Properties predicted by machine learning for possibly hypothetical materials (not first-principles results)

* La3Pd2Ge4 [C2/m]: ML-DFT (r2SCAN) TD 273 K
* Ti8Ru2Si [Imm2]: ML-DFT (r2SCAN) TD 422 K
* La3Ni8Pd [R3m]: ML-DFT (r2SCAN) TD 274 K
* Ta2Ni3Ge [P1]: ML-DFT (r2SCAN) TD 400 K
* Ti3B4C [P6_3/mmc]: ML-DFT (r2SCAN) TD 1036 K
* Ag2ScSeS2 [C2/m]: ML-DFT (r2SCAN) TD 199 K
* La6Co2N [C2/m]: ML-DFT (r2SCAN) TD 132 K
* La3Sc3Ga4Ge2IrRh [P4/nmm]: ML-DFT (r2SCAN) TD 289 K
* Nb4ZnNi5Ge3Au2 [Immm]: ML-DFT (r2SCAN) TD 360 K
* LiPtRhO4 [P2/m]: ML-DFT (r2SCAN) TD 377 K
* Sc2RhCoGa4 [R-3]: ML-DFT (r2SCAN) TD 328 K
* CaLaPd2As2 [C222_1]: ML-DFT (r2SCAN) TD 259 K
* Ga2Ir3Si [R-3m]: ML-DFT (r2SCAN) TD 333 K
* Pb4CdTa3O12 [Im-3m]: ML-DFT (r2SCAN) TD 342 K
* Sr5Ga2N4 [Cmce]: ML-r²SCAN+rVV10 TD 335 K
* TiAgCuAl [F-43m]: ML-DFT (r2SCAN) TD 340 K